Estimated by a model fitted to DFT

Task: estimate the ML-estimated r²SCAN+rVV10 result for Ni$_{3}$B(010) [Pnma] grown on BaZrO$_{3}$(100) [Pm$\bar{3}$m] (remark: this method failed a lab check: work of separation).
Answer: work of separation (WoS) 2.3 J/m²

Task: estimate the ML-estimated r²SCAN+rVV10 result for LaBi(100) [Fm$\bar{3}$m] grown on NaScO$_{2}$(10$\bar{1}$4) [R$\bar{3}$m] (remark: this method failed a lab check: work of separation).
Answer: work of separation (WoS) 0.7 J/m²

Q: What does ML-estimated r²SCAN+rVV10 give for Li(110) [Im$\bar{3}$m] grown on Nb$_{3}$Si(110) [P4$_{2}$/n]?
A: The work of separation (WoS) is 1.9 J/m².

Task: estimate the ML-estimated r²SCAN+rVV10 result for Pnnm CaBr2(010) on Pnma CaSnO3(100).
Answer: work of separation (WoS) 0.9 J/m²

Task: estimate the ML-estimated r²SCAN+rVV10 result for Co$_{2}$B(101) [I4/mcm] grown on ZrSiS(001) [P4/nmm].
Answer: work of separation (WoS) 1.6 J/m²

Q: What does ML-estimated r²SCAN+rVV10 give for BaHI(001) [P4/nmm] grown on KBr(110) [Fm$\bar{3}$m]?
A: The work of separation (WoS) is 0.2 J/m².

Q: What does ML-estimated r²SCAN+rVV10 give for Pd(110) [Fm$\bar{3}$m] grown on Ag$_{2}$SiO$_{3}$(001) [P2$_{1}$2$_{1}$2$_{1}$] (remark: this method failed a lab check: work of separation)?
A: The work of separation (WoS) is 2.1 J/m².

Q: What does ML-estimated r²SCAN+rVV10 give for ZrGe$_{2}$(010) [Cmcm] grown on LaCuO$_{3}$(11$\bar{2}$0) [R$\bar{3}$c]?
A: The work of separation (WoS) is 4.4 J/m².

Task: estimate the ML-estimated r²SCAN+rVV10 result for Ti$_{2}$N(110) [P4$_{2}$/mnm] grown on ZnSnO$_{3}$(11$\bar{2}$0) [R3c] (remark: this method failed a lab check: work of separation).
Answer: work of separation (WoS) 4.3 J/m²

Task: estimate the ML-estimated r²SCAN+rVV10 result for Hf(0001) on top of InTaO$_{4}$($\bar{1}$11) (remark: this method failed a lab check: a work of adhesion's change between two substrates).
Answer: interfacial cleavage energy 3.3 J/m²

Task: estimate the ML-estimated r²SCAN+rVV10 result for Ba(110) on top of TaC(110) (remark: this method has passed no lab check, and failed one on pairs that react).
Answer: interfacial cleavage energy 2.6 J/m²

Task: estimate the ML-estimated r²SCAN+rVV10 result for Fm-3m ZrB12(100) on R-3m CdCN2(01-12) (remark: this method failed a lab check: work of separation).
Answer: work of separation (WoS) 1.4 J/m²

Task: estimate the ML-estimated r²SCAN+rVV10 result for VTc(111) [Pm$\bar{3}$m] grown on NbSi$_{2}$(0001) [P6$_{2}$22].
Answer: work of separation (WoS) 4.5 J/m²

Q: What does ML-estimated r²SCAN+rVV10 give for TiB$_{2}$(0001) [P6/mmm] grown on Rb$_{2}$O(111) [Fm$\bar{3}$m] (remark: this method failed a lab check: work of separation)?
A: The work of separation (WoS) is 0.8 J/m².

Q: What does ML-estimated r²SCAN+rVV10 give for MoS$_{2}$(0001) [R3m] grown on BiAlO$_{3}$(11$\bar{2}$0) [R3c]?
A: The work of separation (WoS) is 0.4 J/m².

Q: What does ML-estimated r²SCAN+rVV10 give for Tl(0001) on top of LaAlO$_{3}$(11$\bar{2}$0) (remark: this method failed a lab check: a work of adhesion's change between two substrates)?
A: The interfacial cleavage energy is 0.5 J/m².

Q: What does ML-estimated r²SCAN+rVV10 give for PtSe$_{2}$(0001) [P$\bar{3}$m1] grown on GaN(110) [F$\bar{4}$3m] (remark: this method failed a lab check: work of separation)?
A: The work of separation (WoS) is 0.5 J/m².

Task: estimate the ML-estimated r²SCAN+rVV10 result for NbAs(101) [I4$_{1}$md] grown on TiRu(110) [Pm$\bar{3}$m].
Answer: work of separation (WoS) 3.6 J/m²

Task: estimate the ML-estimated r²SCAN+rVV10 result for Os(10$\bar{1}$1) [P6$_{3}$/mmc] grown on PdSi(101) [Pnma].
Answer: work of separation (WoS) 4.3 J/m²

Task: estimate the ML-estimated r²SCAN+rVV10 result for Li(110) [Im$\bar{3}$m] grown on NbSe$_{2}$(0001) [P6$_{3}$/mmc].
Answer: work of separation (WoS) 2.2 J/m²

Q: What does ML-estimated r²SCAN+rVV10 give for P63/mcm Hf5Si3(10-10) on Pbcm TlF(100) (remark: this method failed a lab check: work of separation)?
A: The work of separation (WoS) is 1.3 J/m².

Q: What does ML-estimated r²SCAN+rVV10 give for Cr$_{3}$C$_{2}$(101) [Pnma] grown on Fe(110) [Im$\bar{3}$m]?
A: The work of separation (WoS) is 4.9 J/m².

Task: estimate the ML-estimated r²SCAN+rVV10 result for Sc(0001) on top of Mo$_{5}$Si$_{3}$(101) (remark: this method has passed no lab check, and failed one on pairs that react).
Answer: interfacial cleavage energy 4 J/m²

Q: What does ML-estimated r²SCAN+rVV10 give for TiSi$_{2}$(010) [Fddd] grown on Bi$_{2}$Se$_{3}$(0001) [R$\bar{3}$m] (remark: this method failed a lab check: work of separation)?
A: The work of separation (WoS) is 0.7 J/m².

Q: What does ML-estimated r²SCAN+rVV10 give for Fm-3m Co2MnSi(110) on Pmmn Cu3Al(001)?
A: The work of separation (WoS) is 3.2 J/m².

Task: estimate the ML-estimated r²SCAN+rVV10 result for HgIn(10$\bar{1}$4) [R$\bar{3}$m] grown on InGaN$_{2}$(100) [Pmc2$_{1}$] [wurtzite (11-20)] (remark: this method failed a lab check: work of separation).
Answer: work of separation (WoS) 1.5 J/m²

Q: What does ML-estimated r²SCAN+rVV10 give for P-3m1 SrMg2Sb2(10-11) on C2/c SnNb2O6(001)?
A: The work of separation (WoS) is 1.1 J/m².

Q: What does ML-estimated r²SCAN+rVV10 give for P21/c ZnAs2(100) on R-3m NaInSe2(10-14)?
A: The work of separation (WoS) is 0.4 J/m².

Q: What does ML-estimated r²SCAN+rVV10 give for P-3m1 Co2AlSi2(0001) on Fm-3m Ag(111)?
A: The work of separation (WoS) is 2.1 J/m².

Task: estimate the ML-estimated r²SCAN+rVV10 result for I4/mmm La2BiO2(101) on Cm B4C(010) (remark: this method failed a lab check: work of separation).
Answer: work of separation (WoS) 2 J/m²

Q: What does ML-estimated r²SCAN+rVV10 give for RbHoS$_{2}$(0001) [R$\bar{3}$m] grown on BeTe(111)A [F$\bar{4}$3m]?
A: The work of separation (WoS) is 0.3 J/m².

Q: What does ML-estimated r²SCAN+rVV10 give for P4/nmm ZrS(001) on R-3c Ga2O3(01-12) (remark: this method failed a lab check: work of separation)?
A: The work of separation (WoS) is 1.5 J/m².